# Neural-network predictions for real and hypothetical materials

With ML-r2SCAN+rVV10, we obtain for CaTe$_2$ (101) (Pnnm) a valence band maximum below the vacuum level of 5.01 eV.
With ML-r2SCAN, we obtain for Ba$_6$Cd$_2$Te$_2$H$_4$O$_{13}$ (010) (P2$_1$/c) a valence band maximum below the vacuum level of 4.22 eV.
Calculations on the (010) surface of LiNiAlSe3 (Cm) with ML-r2SCAN yield a valence band maximum below the vacuum level of 5.55 eV.
Calculations on VBi$_3$O$_7$ (001) (P-1) with ML-PBEsol yield a valence band maximum below the vacuum level of 6.11 eV.
With ML-r2SCAN+rVV10, we obtain for Sr$_9$LiGeB$_6$S$_{19}$ (111) (C2/c) a valence band maximum below the vacuum level of 4.39 eV.
Calculations on the (010) surface of YGaSiO5 (P21/c) with ML-r2SCAN yield a valence band maximum below the vacuum level of 7.22 eV.
Calculations on Zn$_7$In$_2$O$_{10}$ (001) (P-1) with ML-r2SCAN+U+rVV10 yield a valence band maximum below the vacuum level of 6.22 eV.
Calculations on the (100) surface of LiSrN (Pnma) with ML-r2SCAN yield a valence band maximum below the vacuum level of 1.93 eV.
Calculations on Ba$_2$SmBO$_5$ (111) (I4/mcm) with ML-r2SCAN (remark: 4f levels left out) yield a valence band maximum below the vacuum level of 3.91 eV.
Calculations on RbNaSe (001) (P4/nmm) with ML-r2SCAN+rVV10 yield a valence band maximum below the vacuum level of 3.07 eV.
With ML-r2SCAN, we obtain for the (010) surface of CdZn2Se3 (Cc) a valence band maximum below the vacuum level of 5.98 eV.
With ML-r2SCAN+rVV10, we obtain for Ga$_4$GeS$_4$ (210) (Pa-3) a valence band maximum below the vacuum level of 5.87 eV.
Calculations on KGeSe$_3$ (010) (P-1) with ML-r2SCAN yield a valence band maximum below the vacuum level of 4.85 eV.
With ML-r2SCAN+rVV10, we obtain for the (001) surface of In2Nb3Cl9 (C2/m) a valence band maximum below the vacuum level of 4.77 eV.
Calculations on MgSnAsP (012) (I2$_1$2$_1$2$_1$) with ML-r2SCAN+rVV10 yield a valence band maximum below the vacuum level of 5.32 eV.
Calculations on Cd$_2$TeSe (001) (P-4m2) with ML-r2SCAN+rVV10 yield a valence band maximum below the vacuum level of 5.61 eV.